crystal  method  remark  n-SBH [eV]
1L HfSe2 contacted by NbC(100)  ML-r2SCAN+rVV10 with HSE06 band edges  this method failed a lab check  0.19
1L ZrS3 contacted by Cu(110)  ML-r2SCAN+rVV10 with HSE06 band edges  this method failed a lab check  0.22
1L BiOCl contacted by Cu(100)  ML-r2SCAN+rVV10 with HSE06 band edges  this method failed a lab check  -0.37
1L SnS contacted by NiTe2  ML-r2SCAN+rVV10 with HSE06 band edges  this method failed a lab check  1.24
1L arsenene contacted by Tl(10-10)  ML-r2SCAN+rVV10 with HSE06 band edges  this method failed a lab check  0.52
1L SnS contacted by Cd(0001)  ML-r2SCAN+rVV10 with HSE06 band edges  this method failed a lab check  0.73
1L ZrS3 contacted by Pt3Sn(111)  ML-r2SCAN+rVV10 with HSE06 band edges  this method failed a lab check  0.22
1L BiOCl contacted by NbS2  ML-r2SCAN+rVV10 with HSE06 band edges  this method failed a lab check  1.57